Values estimated by a neural network for possibly hypothetical materials (not calculations)

Compound  Symmetry  Method  Result
KLiNpBr6  P-31c  ML-r²SCAN+rVV10 shifted to the HSE06 gap  predicted offset of the absorption onset above the band gap 0.08 eV
Sc4Ru2RhBi2  I4/mmm  ML-r²SCAN  volume 20 A^3/atom